Surrogate-model predictions for materials that may not exist.

We ran ML-r2SCAN+rVV10 on Ca(111) on a Hf-terminated SrHfO3(101) substrate (remark: this method failed a lab check) and found that its work of separation is 1.36 J/m². We ran ML-r2SCAN+rVV10 on Ga(010) on C(0001) (graphite structure) (remark: this method failed a lab check) and found that its work of separation is 0.33 J/m². When Pt(111) on a B-terminated TaB2(0001) substrate is calculated with ML-r2SCAN+rVV10 (remark: this method failed a lab check), the work of separation is 3.76 J/m². We ran ML-r2SCAN+rVV10 on Ir(001) on a Mo-terminated SrMoO3(001) substrate (remark: this method failed a lab check) and found that its work of separation is 3.20 J/m². When CoAl(110) on Ti-ended Ti2SC(0001) (211 MAX structure) is calculated with ML-r2SCAN+rVV10 (remark: this method failed a lab check), the work of separation is 4.49 J/m². We ran ML-r2SCAN+rVV10 on CuPd(110) on a CeO2(111) substrate (remark: this method failed a lab check) and found that its work of separation is 1.42 J/m². We ran ML-r2SCAN+rVV10 on Ni(111) on W2B(101) (CuAl2 structure) (remark: this method failed a lab check) and found that its work of separation is 4.98 J/m². When Zr(0001) on TiO2-ended BaTiO3(001) (cubic perovskite structure) is calculated with ML-r2SCAN+rVV10 (remark: this method failed a lab check), the work of separation is 3.32 J/m². We ran ML-r2SCAN+rVV10 on Sn(100) on a B-terminated ScB2(11−21) substrate (remark: this method failed a lab check) and found that its work of separation is 1.90 J/m². When CuAu(101) on a MoB2(10−14) substrate is calculated with ML-r2SCAN+rVV10 (remark: this method failed a lab check), the work of separation is 2.79 J/m². When TiN(001) on a ZrSi2(001) substrate is calculated with ML-r2SCAN+rVV10 (remark: this method failed a lab check), the work of separation is 1.61 J/m². We ran ML-r2SCAN+rVV10 on Ir(001) on LaInO3(001) (orthorhombic perovskite structure) (remark: this method failed a lab check) and found that its work of separation is 2.36 J/m². When Sn(100) on a PbF2(111) substrate is calculated with ML-r2SCAN+rVV10 (remark: this method failed a lab check), the work of separation is 0.38 J/m². When Au(111) on a TiO2-terminated BaTiO3(001) substrate is calculated with ML-r2SCAN+rVV10 (remark: this method failed a lab check), the work of separation is 0.86 J/m². When Zn(0001) on a ZrC(001) substrate is calculated with ML-r2SCAN+rVV10 (remark: this method failed a lab check), the work of separation is 1.71 J/m². When Zn(0001) on a rutile-structured TiO2(110) substrate is calculated with ML-r2SCAN+rVV10 (remark: this method failed a lab check), the work of separation is 0.86 J/m². When Sr(111) on a ScB2(10−11) substrate is calculated with ML-r2SCAN+rVV10 (remark: this method failed a lab check), the work of separation is 1.58 J/m². We ran ML-r2SCAN+rVV10 on Pd(001) on a Ta2B(101) substrate (remark: this method failed a lab check) and found that its work of separation is 5.17 J/m². When Zn(0001) on a MoB2(01−12) substrate is calculated with ML-r2SCAN+rVV10 (remark: this method failed a lab check), the work of separation is 2.52 J/m². When Rh(111) on a SnO(001) substrate is calculated with ML-r2SCAN+rVV10 (remark: this method failed a lab check), the work of separation is 2.26 J/m². When In(101) on PtCoO2(11−20) (delafossite structure) is calculated with ML-r2SCAN+rVV10 (remark: this method failed a lab check), the work of separation is 1.97 J/m². When Bi(0001) on B-ended TiB2(0001) (aluminium diboride structure) is calculated with ML-r2SCAN+rVV10 (remark: this method failed a lab check), the work of separation is 1.45 J/m². We ran ML-r2SCAN+rVV10 on Pb(001) on a LaScO3(010) substrate (remark: this method failed a lab check) and found that its work of separation is 0.94 J/m². When CoAl(110) on a SrVO3(110) substrate is calculated with ML-r2SCAN+rVV10 (remark: this method failed a lab check), the work of separation is 1.50 J/m².